Task: estimate the ML-r2SCAN+rVV10 with HSE06 band edges result for a Nb₂O₅(111)/GaBO₃(101̄4) heterostructure.
Answer: VBM of Nb₂O₅ relative to GaBO₃ 0.5 eV

Task: estimate the ML-r2SCAN+rVV10 result for SrHgS₂ in I4̄2d, tetragonal (remark: without LO-TO splitting).
Answer: highest phonon wavenumber at q = 0 (without LO–TO splitting) 296 cm-1

Q: What does ML-r2SCAN+rVV10 give for La4N2Te3 in C2/c?
A: The hole mass is 0.8 m_0.

Q: What does ML-r2SCAN+rVV10 give for C₂₆H₃₁PaO₄ in P1, triclinic?
A: The electron effective mass m* is 36 m_0.